Surrogate-model predictions

1. diamond-cubic Ge, K–Sn complex (K_Ge–Sn_Ge): ML-hybrid DFT (HSE06) binding energy (positive if they attract) (K_Ge(+1) + Sn_Ge(0) → K_Ge–Sn_Ge(+1)) 0.32 eV
2. CaF2 (space group Fm-3m), C–N complex (C_F–N_F): surrogate hybrid DFT (HSE06) (remark: shallow levels aren't counted) transition level above valence band (+5/+4) 1.33 eV
3. bixbyite In2O3 (space group Ia-3), Li on In's site next to Sr on In's site: ML-hybrid DFT (HSE06) binding energy (positive if they attract) (between neutral defects) 1.6 eV
4. beta-Si3N4, B–C complex (B_Si–C_N): ML-predicted hybrid DFT (HSE06) binding energy (positive if they attract) (between neutral defects) 1.9 eV
5. HfZrO4 (space group Pc), P on Hf's site next to interstitial H, an ordered alloy: surrogate hybrid DFT (HSE06) binding energy (positive if they attract) (P_Hf(+1) + H_i(+1) → P_Hf–H_i(+2)) 0.57 eV
6. monoclinic HfO2 (space group P21/c), Ag–Cu complex (Ag_Hf–Cu_i): ML-predicted hybrid DFT (HSE06) (remark: shallow levels aren't counted) transition level above valence band (0/-1) 1.71 eV
7. 2H-MoS2 (space group P63/mmc), Sn–Li complex (Sn_Mo–Li_i): ML-predicted hybrid DFT (HSE06) binding energy (positive if they attract) (Sn_Mo(-2) + Li_i(+1) → Sn_Mo–Li_i(-1)) 0.95 eV
8. α-Al2O3 (space group R-3c), La–Ni complex (La_Al–Ni_i): ML-hybrid DFT (HSE06) (remark: shallow levels aren't counted) transition level above valence band (-1/-2) 8.02 eV
9. c-BAs, Hf–Li complex (Hf_B–Li_B): ML-estimated hybrid DFT (HSE06) (remark: shallow levels aren't counted) transition level above valence band (+1/0) 0.29 eV
10. α-GaN, As–S complex (As_Ga–S_N): ML-predicted hybrid DFT (HSE06) binding energy (positive if they attract) (Fermi level at mid-gap) -1.26 eV
11. 2H-WS2 (space group P63/mmc), Ga–Re complex (Ga_W–Re_W): ML-hybrid DFT (HSE06) binding energy (positive if they attract) (Fermi level at mid-gap) 1.09 eV
12. monoclinic Ga2O3, W–O complex (W_Ga–O_i): ML-hybrid DFT (HSE06) (remark: shallow levels aren't counted) transition level above valence band (0/-1) 3.37 eV
13. CuAu-I ordered InGaAs2 (space group P-4m2), K on In's site next to interstitial N, an ordered alloy: surrogate hybrid DFT (HSE06) binding energy (positive if they attract) (K_In(-1) + N_i(+1) → K_In–N_i(0)) 0.93 eV
14. 4H-SiC, F–F complex (F_C–F_C): ML-estimated hybrid DFT (HSE06) (remark: shallow levels aren't counted) transition level above valence band (+4/+2) 0.7 eV
15. low quartz (SiO2), Ge–Li complex (Ge_Si–Li_i): estimated hybrid DFT (HSE06) binding energy (positive if they attract) (between neutral defects) 1.8 eV
16. diamond cubic Si, Pd–Cu complex (Pd_Si–Cu_i): ML-estimated hybrid DFT (HSE06) (remark: shallow levels aren't counted) transition level above valence band (+1/0) 0.48 eV